BaBe(CN2)2 in I-42d, (102)-oriented surface
functional: ML-r2SCAN
surface energy: 0.51 J m-2

Ti9Hg2NO7 in C2/m
functional: ML-r2SCAN
plasma energy: 2.57 eV

LaBiZnO4 in P2_1/m
functional: ML-r2SCAN+rVV10
estimated band-gap energy: 2.67 eV

ScSn2O6 in P-31m, (10-10)-oriented surface
functional: ML-RPBE
O adsorption energy (RPBE): 2.83 eV

ZnCoS4 in P2_1/c, (010)-oriented surface
functional: ML-r2SCAN
surface energy: 0.42 J m-2

nickel disilicide (111)/1L zirconium nitride chloride contact
functional: ML-r2SCAN+rVV10 with HSE06 band edges
remark: this method failed a lab check
n-type SBH: 0.25 eV

Cd2ZnTe3 in Cc, Li on Zn's site
functional: ML-r2SCAN+rVV10 with HSE06 band edges
remark: further charges may be stable
(0/-) thermodynamic transition level above the valence band edge: 0.03 eV

amorphous B0.7Ho0.3O1.5 on top of 4H-SiC
functional: ML-r2SCAN with hybrid band edges
remark: a learned potential made the glass; this method failed a lab check; 4f levels left out
conduction band offset (B0.7Ho0.3O1.5 minus 4H-SiC): 2.05 eV

magnesium germanium nitride (100) [Pna2_1] covered by strontium metasilicate (10-1) [C2/c], coincidence cell 2
functional: ML-r2SCAN+rVV10
remark: this method failed a lab check
separation work: 1.19 J m-2

C12H12O6P2 in P2_1/c
functional: ML-r2SCAN
hole eff. mass: 5.1 m_e

CaNi(CO3)2 in R-3
functional: ML-r2SCAN+U
estimated band-gap energy: 3.99 eV

Mg2ZrSe4 in Cmmm, (110)-oriented surface
functional: ML-r2SCAN+rVV10
ionization potential: 5.29 eV

In0.8125Ga0.1875As0.6875P0.3125/In0.0625Al0.9375As on In0.25Ga0.75Sb(001)
functional: ML-HSE06 + SOC
remark: this method failed a lab check
conduction band offset E_c(In0.0625Al0.9375As) − E_c(In0.8125Ga0.1875As0.6875P0.3125): 0.69 eV

CaTi6O7 in R3, (11-20)-oriented surface
functional: an ML model of the study of adsorption in HSE06 (starting from r2SCAN's structures)
ΔE_O* (HSE06): -2.69 eV

amorphous 68HfO2–26GeO2–6ZrO2 (mol%)
functional: ML-r2SCAN+rVV10
remark: a learned potential made the glass
Young's modulus of elasticity: 126 GPa

monolayer ZrSe3 on TiSe2
functional: ML-r2SCAN+rVV10 with HSE06 band edges
remark: this method failed a lab check
n-type SBH: 0.81 eV

amorphous Ga0.6Be0.4O1.3 on Ga2AsP
functional: ML-r2SCAN with hybrid band edges
remark: a learned potential made the glass; this method failed a lab check
conduction band offset (Ga0.6Be0.4O1.3 minus Ga2AsP): 0.36 eV

Ba5As4O15 in P-3m1, neutral oxygen vacancy (V_O), at the O-rich extreme
functional: ML-r2SCAN
formation enthalpy: 1.97 eV

La6As2AuClO12 in P1
functional: ML-HSE06
high-frequency dielectric constant: 3.96

InRh3O6 in P6_3/m, (0001)-oriented surface
functional: ML-r2SCAN
DFT-r2SCAN adsorption energy of atomic oxygen: 2.18 eV

Sn3SiO5 in P2_12_12_1
functional: ML-r2SCAN+rVV10
heat of formation: -1.93 eV/atom

ZnBe7O8 in P-42m, oxygen vacancy (V_O)
functional: ML-DD-RSH-CAM
remark: further charges may be stable
(+/0) thermodynamic transition level above the valence band edge: 4.63 eV

amorphous P96N4 at 3.457 g/cm³
functional: ML-r2SCAN+rVV10
remark: a learned potential made the glass
Young's modulus of elasticity: 212 GPa

Mn9O7F11 in Amm2
functional: ML-r2SCAN+U+rVV10
incompressibility: 129 GPa

GaThO in R-3m, (0001)-oriented surface
functional: ML-RPBE
N adsorption energy (RPBE): -0.94 eV

Mo3Si2 in P4/mbm, (110)-oriented surface
functional: ML-r2SCAN
surface energy: 2.28 J m-2

CaSn2Cl6 in C2/c
functional: ML-r2SCAN
estimated band-gap energy: 3.59 eV

Ba2BeZr2O7 in C2/c
functional: ML-r2SCAN
modulus of elasticity in shear: 64 GPa

CdPuF6 in Fm-3m
functional: ML-r2SCAN
modulus of elasticity in shear: 20.9 GPa

La2AgGa4Al3 in P-4m2
functional: ML-r2SCAN
plasma energy: 3.26 eV

amorphous 43.5Al2O3–38.7SiO2–17.7La2O3 (mol%)
functional: an ML model of a learned potential
density: 3.65 g cm⁻³

a-Hf0.92Lu0.05Sr0.03O1.589N0.237
functional: ML-r2SCAN+rVV10
remark: a learned potential made the glass
Young's modulus of elasticity: 149 GPa